| compound | symmetry | system | functional | remark | result |
|---|---|---|---|---|---|
| In0.0625Ga0.9375N/In0.125Ga0.875N heterojunction (substrate: ZnO(0001)) | - | - | ML-HSE06+SOC | this method failed a lab check | E_c(In0.125Ga0.875N) - E_c(In0.0625Ga0.9375N) -0.16 eV |
| orthorhombic Bi3 Cs2 K1 S6 | Pmc21 | - | ML-HSE06 with spin-orbit coupling | - | predicted band gap 1.63 eV |
| R-3m Ba2NF(10-14) on Fm-3m MgO(100) | - | - | ML-r2SCAN+rVV10 with HSE06 band edges | - | E_v(Ba2NF) - E_v(MgO) 2.40 eV |
| wurtzite-structured BeO(10−10) with an Ag(001) overlayer | - | - | ML-r2SCAN+rVV10 | this method failed a lab check | interfacial cleavage energy 0.56 J/m² |
| tetragonal Br1 Cl1 F2 Sr2 | P42/mnm | Br vacancy | ML-HSE | further charges may be stable | ε(0/+) − E_v 4.89 eV |
| monoclinic Hf2 Pd1 S4 | C2/m | temperature: 300 | ML-r2SCAN+rVV10 | - | r2SCAN-BTE orientationally averaged lattice thermal conductivity at 300 K in the isotopically pure limit 3.3 W m⁻¹ K⁻¹ |
| tetragonal In4 Ir1 Pt1 Rh2(110) slab | I4/mmm | - | ML-r²SCAN | - | γ_surf 1.09 J/m² |
| tetragonal As2 Cd1 Rb1 Ti1 | P4222 | - | ML-r²SCAN | - | heat of formation -0.63 eV per atom |
| trigonal At6 In1 V1 | P-31m | - | ML-r2SCAN+rVV10 | - | heat of formation -0.40 eV per atom |
| cubic Bi4 Pt3 Ru3 | I-43d | - | ML-r2SCAN+rVV10 | - | heat of formation 0.13 eV per atom |
| hexagonal Mg2 Ni1 P1 | P63/mmc | - | ML-GGA-PBEsol | - | room-temperature resistivity 15.8 μΩ cm |
| amorphous Ge20Se46S34 | - | - | ML-r2SCAN+D3 | a learned potential made the glass | form. energy -0.10 eV per atom |
| C28H28Pd2Br2N6S2 | P-1 | (01-1) surface, from the bulk band edges | ML-HSE | - | ionization potential 5.95 eV |
| β-Al1.5In0.5O3/β-Al0.5Ga1.5O3 heterojunction (substrate: β-In0.25Ga1.75O3(001)) | - | - | an ML model of a dielectric-dependent hybrid+SOC | this method failed a lab check | E_c(β-Al0.5Ga1.5O3) - E_c(β-Al1.5In0.5O3) -0.49 eV |
| monoclinic Cs4 O4 Os1 | C2/m | - | ML-r²SCAN | - | r2SCAN electronic dielectric constant 3.82 |
| Ga29Ge33Si19Te19 glass (at.%) | - | - | ML-r2SCAN+rVV10 | a learned potential made the glass | energy of formation from the elements 0.04 eV per atom |
| Si0.58Ta0.42O1.2N0.67 glass | - | - | an ML model of a learned potential | - | density ρ 4.92 g/cm^3 |
| Zn23Ag9Ga7Te61 glass (at.%) | - | - | ML-r2SCAN+rVV10 | a learned potential made the glass | elastic modulus 32.0 GPa |
| Nb (columbium) | - | dilute Ge impurity | ML-r²SCAN | - | solution energy relative to the elemental solute -1.02 eV |
| film of ZrW2 on β-Ga2O3(001) | - | - | ML-r²SCAN | - | interfacial energy γ -1.85 J/m² |
| monoclinic As2 Mg1 Se6 Zr1 | Pm | - | ML-r2SCAN+rVV10 | - | hole effective mass 0.67 m0 |
| cubic Ba2 La1 O6 V1 | Fm-3m | - | ML-r²SCAN | - | electron effective mass m* 1.02 m0 |
| BaCO3(101) [Pnma] deposited on CuInS2(110) [I-42d] | - | - | ML-r2SCAN+rVV10 | this method failed a lab check | work of separation (WoS) 0.63 J/m² |
| trigonal Ge3 Pd4 Sb2 Te3 | P3m1 | - | ML-r2SCAN+rVV10 | - | B_0 79 GPa |
| triclinic C13H16N2O5 | P-1 | - | ML-r2SCAN+rVV10 | - | electron effective mass m* 7.5 m0 |
| Au(111) [Fm-3m]/MgF2(101) [P42/mnm] interface | - | - | ML-r2SCAN+rVV10 with HSE06 band edges | this method failed a lab check | electron injection barrier 3.95 eV |
| Ti3Re–Al2O3 interface | - | - | ML-r²SCAN | a learned potential made the glass; this method failed a lab check | effective workfunction Φ_eff 3.66 eV |
| tetragonal Co1 La2 S5 Sn1(001) slab | I4/mcm | from the bulk band edges | ML-r²SCAN | - | ionization potential 5.43 eV |
| Al2Hf5O3 | Pm | neutral O vacancy, O-rich | ML-r²SCAN | - | energy of formation 5.44 eV |
| amorphous Ge30Te45Se25 | - | - | an ML model of a learned potential | - | density ρ 4.87 g/cm^3 |
| orthorhombic ZnGeO3 (zinc metagermanate) | Pmma | (610) slab | ML-r²SCAN | - | ionization potential 7.32 eV |
| Pca21 HfO2(100) on I-42d CuGaS2(110) | - | - | ML-r2SCAN+rVV10 with HSE06 band edges | - | E_v(HfO2) - E_v(CuGaS2) -3.03 eV |